ML-r2SCAN meta-GGA predicts that the amorphous HfO₂/largely disordered AlBe interface, with 7 O/nm² at the interface (remark: a learned potential made the glass) has a work of separation with slabs frozen at the interface geometry of 3.69 J m-2.
ML-r2SCAN meta-GGA predicts that the amorphous Al₂O₃/crystalline Nb₃HfC₄ interface, with 4.5 O/nm² at the interface (remark: a learned potential made the glass) has a work of separation with slabs frozen at the interface geometry of 2.49 J m-2.